{"formula": "MnFeGa2", "sg": "I4/mmm", "case": "(001) surface", "xc": "ML-r²SCAN", "tensile surface stress τ averaged over in-plane directions [N/m]": 1.15}
{"formula": "SmMo6Se8", "sg": "R-3", "case": "(11-20) surface", "xc": "ML-r²SCAN", "tensile surface stress τ averaged over in-plane directions [N/m]": 0.97}
{"formula": "(112)-oriented GeNTe₂ surface", "sg": "Pmmm", "xc": "ML-r²SCAN+rVV10", "tensile surface stress τ averaged over in-plane directions [N/m]": 0.21}
{"formula": "BaCu2CS4", "sg": "P3121", "case": "(10-10) surface", "xc": "ML-r²SCAN", "tensile surface stress τ averaged over in-plane directions [N/m]": -0.03}
{"formula": "Cs2CrP3O10", "sg": "P21/c", "case": "(001) surface", "xc": "ML-r²SCAN", "tensile surface stress τ averaged over in-plane directions [N/m]": 0.46}
{"formula": "(011̄)-oriented NiAs₂F₁₂ surface", "sg": "P1̄", "xc": "ML-r²SCAN+rVV10", "tensile surface stress τ averaged over in-plane directions [N/m]": 0.08}
{"formula": "(100)-oriented Ga₄Pt₃La surface", "sg": "P4/mmm", "xc": "ML-r²SCAN", "tensile surface stress τ averaged over in-plane directions [N/m]": 0.93}
{"formula": "(110)-oriented Dy₃Sc₄Te surface", "sg": "Cmmm", "xc": "ML-r²SCAN", "tensile surface stress τ averaged over in-plane directions [N/m]": 0.65}